# Predictions of a model fitted to DFT

formula & space group & method & mean phonon frequency [cm-1] \\
\hline
orthorhombic O5 V1 W1 & #62 & ML-r2SCAN+U & 402 \\
Sr9Li2Zn4O14 & C2/m & ML-DFT-r2SCAN & 267 \\
monoclinic I1 O12 Rh2 Ru2 Sb1 & #15 & ML-r2SCAN+U & 385 \\
orthorhombic Ag1 La1 S1 Se9 Sr6 & #63 & ML-r2SCAN+rVV10 & 119 \\
Cs2PoBr3Cl6 & P1 & ML-r2SCAN+rVV10 & 114 \\
tetragonal Ba1 Fe1 Ga1 Te4 & #125 & ML-r2SCAN+rVV10 & 113 \\
rhombohedral Al6 Ge5 & #167 & ML-DFT-r2SCAN & 204 \\
CuSnFeF6 & P42nm & ML-r2SCAN+U & 219 \\